Surrogate-model predictions

We ran ML-predicted HSE06 on the As_Hf-V_O complex in monoclinic HfO2 and found that its equilibrium binding energy at the conduction band's bottom is 1.81 eV.
We ran ML-predicted HSE06 on a Cl atom occupying a Sb site next to an extra, interstitial Cl atom in zinc-blende GaSb and found that its binding energy (attraction positive) for Cl_Sb(0) + Cl_i(-1) → Cl_Sb–Cl_i(-1) is 0.91 eV.
When a nearest-neighbor pair of a Te_N substitution and Nb in place of one Si atom in beta-Si3N4 is calculated with surrogate HSE06, the equilibrium binding energy at mid-gap is 0.51 eV.
When the Be_Ga-V_Ga pair in crystalline InGaZnO4, with Ga and Zn ordered in rows is calculated with surrogate HSE06 (remark: shallow levels aren't counted), the ε(0/-1) referenced to the valence band edge is 1.39 eV.
When a complex of the P_Y substitutional defect and N substituting for O at nearest-neighbour separation in bixbyite Y2O3 is calculated with ML-HSE06, the binding energy of the complex formed via N_O(+2) + P_Y(+2) → N_O–P_Y(+4) is 0.57 eV.
When the Cr interstitial carrying total charge +1 in In2O3 (bixbyite) is calculated with surrogate r2SCAN, the hopping barrier for long-range diffusion is 0.8 eV.
We ran ML-HSE06 on the Ca_Si-V_Si complex in orthorhombic Si2N2O (remark: shallow levels aren't counted) and found that its charge transition level (0/-1) below the conduction band minimum is 4.31 eV.
We ran ML-predicted HSE06 on a cobalt interstitial next to a chromium atom at an interstitial site in sapphire (Al2O3) and found that its energy lowering upon pairing, Co_i(+3) + Cr_i(+3) → Co_i–Cr_i(+6) is -2.37 eV.
We ran ML-HSE06 on substitutional O on the Ga sublattice beside F at an O site in beta-Ga2O3 in C2/m (remark: shallow levels aren't counted) and found that its energy of the +2/+1 transition above the valence band top is 2.03 eV.
When substitutional O on the Ge sublattice paired with an extra, interstitial Li atom in diamond-cubic Ge in Fd-3m is calculated with surrogate HSE06 (remark: shallow levels aren't counted), the ε(0/-1) above the valence band maximum is 0.45 eV.
We ran ML-HSE06 on the Y-on-Zn substitution with a single N interstitial as its nearest neighbour in zinc-blende ZnTe (remark: shallow levels aren't counted) and found that its energy of the +1/0 transition above the valence band top is 0.12 eV.
We ran ML-HSE06 on the Si_F-Mn_i pair in fluorite CaF2 and found that its binding energy (attraction positive) for Si_F(-2) + Mn_i(-1) → Si_F–Mn_i(-3) is -0.01 eV.
We ran ML-predicted HSE06 on P on C's site next to Sb on Si's site in 4H-SiC and found that its complex binding energy, P_C(+1) + Sb_Si(+1) → P_C–Sb_Si(+2) is -0.74 eV.
We ran ML-predicted HSE06 on the K_i-N_i pair in monoclinic ZrO2 and found that its energy gain upon K_i(+1) + N_i(+2) → K_i–N_i(+3) is -0.07 eV.
We ran estimated r2SCAN on As_S bound to a nearest-neighbour S vacancy with charge +1 in ZnS (zinc-blende) and found that its activation energy for migration is 1.95 eV.
When a beryllium atom occupying a lanthanum site next to a hydrogen atom at an interstitial site in hexagonal La2O3 is calculated with ML-HSE06, the binding energy with the Fermi level at mid-gap is 1.01 eV.
We ran surrogate HSE06 on Te on the S site next to a W_Mo substitution in 2H-MoS2 and found that its defect-pair binding energy for Te_S(0) + W_Mo(0) → Te_S–W_Mo(0) is -0.04 eV.
When Ar atom at an interstitial site, q = 0 in AlN (wurtzite) is calculated with ML-HSE06, the migration barrier is 0.82 eV.
We ran ML-HSE06 on the Ag_Ti-Li_Ti complex in rutile TiO2 in P42/mnm (remark: shallow levels aren't counted) and found that its ε(0/-1) referenced to the valence band edge is 0.32 eV.
When the W_Be-V_Be pair in wurtzite BeO in P63mc is calculated with surrogate HSE06, the binding energy (Fermi level at mid-gap) is 2.94 eV.
We ran ML-predicted HSE06 on Pt_i in charge state +1 in zinc-blende ZnSe and found that its energy barrier for diffusion (excluding formation) is 0.42 eV.
When Li substituting for Ge and substitutional Mo on the Ge site side by side in tetragonal GeO2 is calculated with ML-estimated HSE06, the energy gain upon Li_Ge(-3) + Mo_Ge(+2) → Li_Ge–Mo_Ge(-1) is 3.02 eV.
When a complex of Ta at a Hf site and an O vacancy in HfSiO4 in I41/amd is calculated with estimated HSE06 (remark: shallow levels aren't counted), the +1/0 charge-state transition energy above the VBM is 4.65 eV.
When the first-neighbour pair formed by the C_O substitutional defect and the F_i defect in bixbyite Sc2O3 is calculated with surrogate HSE06, the binding energy (positive if they attract) (between neutral defects) is 3.53 eV.
When a vacancy left by a missing Al atom next to the Cl_As substitutional defect in zinc-blende AlAs in F-43m is calculated with ML-HSE06, the equilibrium binding energy at the valence band's top is 1.27 eV.
We ran ML-predicted HSE06 on the Se_N–V_N complex with charge +2 in BN in F-43m (zinc-blende) and found that its migration energy is 7.35 eV.
We ran surrogate HSE06 on F on As's site next to interstitial Cl in zinc-blende GaAs in F-43m and found that its binding energy (positive if they attract) (Fermi level at the valence band's top) is 0.85 eV.
When the interstitial In atom, q = +3 in LaAlO3 (rhombohedral) is calculated with surrogate r2SCAN, the migration barrier is 1.27 eV.
When niobium at a tungsten site next to a Ni_i interstitial in 2H-WSe2 is calculated with estimated HSE06 (remark: shallow levels aren't counted), the position of the 0/-1 level above the VBM is 1.23 eV.
When fluorine in place of one phosphorus atom paired with iron at an indium site in zinc-blende InP is calculated with estimated HSE06, the binding energy (positive if they attract) (Fermi level at the conduction band's bottom) is 0.58 eV.
We ran ML-predicted HSE06 on the nearest-neighbour pair of interstitial F and the Ru_Si substitutional defect in zinc-blende SiGe (an ordered alloy) and found that its binding energy when E_F lies at the valence band's top is 0.1 eV.
When Na on Zn's site next to Sr on Zn's site in wurtzite ZnO is calculated with estimated HSE06, the energy gain upon Na_Zn(-1) + Sr_Zn(0) + h⁺ → Na_Zn–Sr_Zn(0) is 0.16 eV.